Calculated results with some random noise added

Si, Ni interstitial migration, charge state 0
functional: approximate r²SCAN
ΔE$_m$ for 3D migration: 0.05 eV

monoclinic O$_2$Zr, C–F defect pair (C$_{\mathrm{O}}$–F$_{\mathrm{O}}$)
functional: approximate HSE06
complex binding energy (positive means attraction) for C$_{\mathrm{O}}^{2-}$ + F$_{\mathrm{O}}^{+}$ → (C$_{\mathrm{O}}$-F$_{\mathrm{O}}$)$^{-}$: 0.78 eV

hafnon (HfO$_4$Si), B–Y defect pair (B$_{\mathrm{Si}}$–Y$_{\mathrm{Hf}}$)
functional: approximate HSE06
complex binding energy (positive means attraction) for B$_{\mathrm{Si}}^{-}$ + Y$_{\mathrm{Hf}}^{-}$ → (B$_{\mathrm{Si}}$-Y$_{\mathrm{Hf}}$)$^{2-}$: -0.66 eV

ordered Hf$_{0.5}$Zr$_{0.5}$O$_2$ (No. 7), H–H defect pair (H$_{\mathrm{i}}$–H$_{\mathrm{i}}$), ordered arrangement of the alloy atoms
functional: approximate HSE06
transition level ε(2+/0) measured from the VBM: 4.31 eV